Machine-learning estimates, not calculations

{"formula": "cubic ZrB₁₂ (110)/cubic AlSb (110) stack", "xc": "surrogate r²SCAN+rVV10", "remark": "this method failed a lab check: work of separation", "work of separation (WoS) [J/m²]": 1.88}
{"formula": "F-43m BN(110) on Fd-3m La2Hf2O7(110)", "xc": "surrogate r²SCAN+rVV10", "work of separation (WoS) [J/m²]": 1.21}
{"formula": "rhombohedral MnTiO₃ (0001)/hexagonal Li₃As (101̄0) stack", "xc": "surrogate r²SCAN+rVV10", "work of separation (WoS) [J/m²]": 1.24}
{"formula": "Cr(110) on VN(001) (rock salt structure)", "xc": "surrogate r²SCAN+rVV10", "remark": "this method has passed no lab check, and failed one on pairs that react", "interfacial cleavage energy [J/m²]": 3.18}
{"formula": "CuAu (101) on top of SiO₂ (101) (α-cristobalite type)", "xc": "surrogate r²SCAN+rVV10", "remark": "this method failed a lab check: a work of adhesion's change between two substrates", "interfacial cleavage energy [J/m²]": 0.4}
{"formula": "trigonal Sb₂Te (0001)/anti-ThCr2Si2-type Gd₂BiO₂ (001) stack", "xc": "surrogate r²SCAN+rVV10", "work of separation (WoS) [J/m²]": 1.86}
{"formula": "tetragonal TaO₂ (100)/ilmenite-type CaSnO₃ (0001) stack", "xc": "surrogate r²SCAN+rVV10", "remark": "this method failed a lab check: work of separation", "work of separation (WoS) [J/m²]": 0.8}
{"formula": "tetragonal ZrS (001)/trigonal MgI₂ (011̄1) stack", "xc": "surrogate r²SCAN+rVV10", "remark": "this method failed a lab check: work of separation", "work of separation (WoS) [J/m²]": 0.31}
{"formula": "monoclinic ZrSe₃ (001)/rhombohedral NaLuS₂ (101̄4) stack", "xc": "surrogate r²SCAN+rVV10", "work of separation (WoS) [J/m²]": 0.42}
{"formula": "tetragonal ScPO₄ (110)/monoclinic Te₂O₅ (101̄) stack", "xc": "surrogate r²SCAN+rVV10", "work of separation (WoS) [J/m²]": 0.63}
{"formula": "P4/mmm MnPd(101) on Pnma YF3(010)", "xc": "surrogate r²SCAN+rVV10", "remark": "this method failed a lab check: work of separation", "work of separation (WoS) [J/m²]": 0.52}
{"formula": "cubic Laves phase YRh₂ (111)/cubic K₂Se (111) stack", "xc": "surrogate r²SCAN+rVV10", "remark": "this method failed a lab check: work of separation", "work of separation (WoS) [J/m²]": 1.29}
{"formula": "Fm-3m Ir2P(100) on Fd-3m HfMo2(111)", "xc": "surrogate r²SCAN+rVV10", "work of separation (WoS) [J/m²]": 6.57}
{"formula": "Y (0001) on top of tungsten carbide-structured MoC (101̄0)", "xc": "surrogate r²SCAN+rVV10", "remark": "this method has passed no lab check, and failed one on pairs that react", "interfacial cleavage energy [J/m²]": 4.24}
{"formula": "face-centered cubic Pd (100)/tetragonal ZnGeP₂ (100) stack", "xc": "surrogate r²SCAN+rVV10", "remark": "this method failed a lab check: work of separation", "work of separation (WoS) [J/m²]": 3.12}
{"formula": "orthorhombic NbB (111)/cubic LaRh₂ (110) stack", "xc": "surrogate r²SCAN+rVV10", "work of separation (WoS) [J/m²]": 4.53}
{"formula": "α-Co₂Si (100)/rhombohedral LiPb (101̄1) stack", "xc": "surrogate r²SCAN+rVV10", "work of separation (WoS) [J/m²]": 2.53}
{"formula": "orthorhombic Ta₅B₆ (010)/cubic LaTe (100) stack", "xc": "surrogate r²SCAN+rVV10", "work of separation (WoS) [J/m²]": 2.37}
{"formula": "cubic Laves phase YNi₂ (100)/cubic CsPbF₃ (110) stack", "xc": "surrogate r²SCAN+rVV10", "remark": "this method failed a lab check: work of separation", "work of separation (WoS) [J/m²]": 1.12}
{"formula": "wurtzite CuI (0001)B/rhombohedral RbDyS₂ (0001) stack", "xc": "surrogate r²SCAN+rVV10", "work of separation (WoS) [J/m²]": 0.26}
{"formula": "monoclinic Ti₈Se₃ (201̄)/hexagonal LiPd (101̄0) stack", "xc": "surrogate r²SCAN+rVV10", "work of separation (WoS) [J/m²]": 3.82}
{"formula": "Fm-3m LaS(100) on I-4 Ni3P(110)", "xc": "surrogate r²SCAN+rVV10", "work of separation (WoS) [J/m²]": 1.99}
{"formula": "B2 LiTl (100)/orthorhombic Ru₂Si (100) stack", "xc": "surrogate r²SCAN+rVV10", "work of separation (WoS) [J/m²]": 2.72}
{"formula": "Ca (001) on top of Y-ended aluminium diboride-structured YB₂ (0001)", "xc": "surrogate r²SCAN+rVV10", "remark": "this method has passed no lab check, and failed one on pairs that react", "interfacial cleavage energy [J/m²]": 1.27}
{"formula": "In(101) on BaWO4(101) (scheelite structure)", "xc": "surrogate r²SCAN+rVV10", "remark": "this method failed a lab check: a work of adhesion's change between two substrates", "interfacial cleavage energy [J/m²]": 0.39}
{"formula": "chalcopyrite MgGeP₂ (001)/tetragonal AlGaAs₂ (100) [zincblende (110)] stack", "xc": "surrogate r²SCAN+rVV10", "work of separation (WoS) [J/m²]": 1.57}
{"formula": "cubic YH₂ (111)/cubic TaC (100) stack", "xc": "surrogate r²SCAN+rVV10", "work of separation (WoS) [J/m²]": 2.03}
{"formula": "face-centered cubic Au (110)/tetragonal KInTe₂ (100) stack", "xc": "surrogate r²SCAN+rVV10", "remark": "this method failed a lab check: work of separation", "work of separation (WoS) [J/m²]": 0.8}
{"formula": "tetragonal MnIr (101)/cubic TiIr₃ (100) stack", "xc": "surrogate r²SCAN+rVV10", "work of separation (WoS) [J/m²]": 5.22}
{"formula": "monoclinic Sr₂Ru₃O₁₀ (101̄)/fcc Cu (100) stack", "xc": "surrogate r²SCAN+rVV10", "work of separation (WoS) [J/m²]": 2.03}
{"formula": "α-Co₂Si (100)/orthorhombic ZnSiN₂ (010) stack", "xc": "surrogate r²SCAN+rVV10", "remark": "this method failed a lab check: work of separation", "work of separation (WoS) [J/m²]": 2.83}
{"formula": "orthorhombic Ni₂Si (100)/rhombohedral Ni₃C (112̄3) stack", "xc": "surrogate r²SCAN+rVV10", "work of separation (WoS) [J/m²]": 3.9}